Surrogate-model predictions

film of hexagonal Tc (10-11) on monoclinic YTaO4 (001) by surrogate r²SCAN+rVV10 (remark: this method failed a lab check: work of separation) -> work of separation 1.89 J/m²
film of body-centered cubic W (110) on cubic PmPo (100) by surrogate r²SCAN+rVV10 -> work of separation 2.33 J/m²